Q: What does ML-r2SCAN give for Mn in Ag at 550 K?
A: The free energy of segregation to grain boundaries is -0.01 eV.

Task: estimate the ML-r²SCAN+rVV10 result for melt-quenched amorphous C₆₆H₁₅O₃Si₁₆ (mass density 2.606 g cm⁻³) (remark: a learned potential made the glass).
Answer: Young's modulus 257 GPa

Q: What does ML-r²SCAN+rVV10 give for Na₃V₂Mn₂H₁₂ in P4̄, no. 81?
A: The shear modulus is 38.7 GPa.

Task: estimate the ML-r²SCAN+rVV10 on a learned potential's paths result for Se migration by the vacancy mechanism in PbSe in Fm-3m (charge: -2, path: the easiest).
Answer: migration barrier 1.60 eV

Q: What does ML-r2SCAN give for CsNb₃Se₃ in P2₁/m, no. 11?
A: The bulk modulus is 32.2 GPa.

Task: estimate the ML-r²SCAN, quasi-harmonic to first order result for Ti₄BN₃ in Pm3̄m, no. 221.
Answer: mean linear thermal expansion at 300 K by r2SCAN 6.9 10⁻⁶/K

Task: estimate the ML model of the study of adsorption in HSE06 (starting from r²SCAN's structures) result for the (011̄3) face of V₅Co₄ in P3̄m1, no. 164.
Answer: adsorption energy of H by HSE06 -1.07 eV

Q: What does ML-DD-r²SCANH with spin-orbit coupling give for ZrSn₂O₆ in P4₂/mnm, no. 136?
A: The estimated band gap is 4.97 eV.